formula; space group; method; estimated least direct gap [eV]
GdLu₇Mo₁₁O₄₄(SO₄); P1; ML-HSE06; 4.82
Ge₅H₇N₃O₄; P1̄; ML-HSE06; 4.26
BaCa₂(PO₄)₂; R3̄; ML-r²SCAN+U; 6.27
RbCO2Br4; C2/c; ML-r²SCAN; 1.97
BaZrSi₂O₇; C2; ML-r²SCAN; 5.12
HgGa₂(SH)S₂Cl; P2₁/m; ML-HSE06+D3; 3.32
calcium strontium beryllium fluoride CaSrBe₂F₈; I4̄; ML-HSE06; 9.52
CsK₂YV₂O₈; I4̄m2; ML-r²SCAN; 3.84